Estimated by a model fitted to DFT

Compound  Symmetry  Case  Method  Remark  Result
monoclinic ZrO2  -  Na_Zr-Cu_i pair  estimated HSE06  shallow levels aren't counted  transition level above valence band (0/-1) 1.3 eV
polar orthorhombic HfO2  Pca21  Nb_Hf-N_i complex  surrogate HSE06  shallow levels aren't counted  transition level above valence band (+2/0) 2.32 eV
beta-Ga2O3  -  complex of In on the Ga site and an extra, interstitial Co atom  ML-estimated HSE06  shallow levels aren't counted  thermodynamic +2/+1 level above the valence band 2.48 eV
wurtzite GaN  -  nearest-neighbor pair of a tantalum atom occupying a gallium site and tin on the gallium site  ML-HSE06  shallow levels aren't counted  transition level for +2/+1 relative to the VBM 2.46 eV